Machine-learning estimates, not calculations

crystal & theory & remark & result \\
\hline
Rh(001) on TiC(110) (rock salt structure) & estimated r2SCAN+rVV10 & this method has passed no lab check, and failed one on pairs that react & interfacial cleavage energy 5.37 J/m² \\
Pm-3m CoAl(100) on F-43m TiPtGe(100) & estimated r2SCAN+rVV10 & this method failed a lab check: work of separation & work of separation (WoS) 4.49 J/m² \\
Ba$_5$Sb$_4$(201) on InGaSb$_2$(100) [zincblende (110)] & estimated r2SCAN+rVV10 & - & work of separation (WoS) 0.98 J/m² \\
I-42d AgGaS2(101) on Fm-3m GeTe(100) & estimated r2SCAN+rVV10 & - & work of separation (WoS) 0.51 J/m² \\